Surrogate-model predictions

| Crystal | Space group | Case | Functional | Remark | Result |
|---|---|---|---|---|---|
| 4H-SiC | P63mc | Be replacing Si neighboring Cu replacing Si | ML-HSE06 | - | association energy (Fermi energy at mid-gap, positive means attraction) -0.61 eV |
| m-HfO2 | - | La replacing Hf neighboring a Hf vacancy | surrogate HSE06 | - | association energy (neutral pair from neutral constituents, positive means attraction) 1.35 eV |
| ZrO2 | P21/c | Fe_{i} diffusion, monoclinic, charge state +1 | surrogate r2SCAN | - | migration barrier 2.7 eV |
| alpha-quartz SiO2 | P3221 | Be on Si's site next to Fe on Si's site | ML-estimated HSE06 | shallow levels aren't counted | charge-state transition level (2-/3-) referenced to the VBM 4.96 eV |
| GaN | P63mc | Co_{i} diffusion, wurtzite, charge state +3 | ML-estimated r2SCAN | - | migration barrier 1.87 eV |
| theta-Al2O3 | C2/m | Hf on Al's site next to Sr on Al's site | ML-predicted HSE06 | - | association energy ((Hf_{Al}-Sr_{Al})^- from Hf_{Al}^0 + Sr_{Al}^-, positive means attraction) 0.29 eV |
| diamond cubic Si | Fd-3m | P substitutional neighboring Ni at an interstitial site | surrogate HSE06 | - | association energy (Fermi energy at the conduction band edge, positive means attraction) -0.07 eV |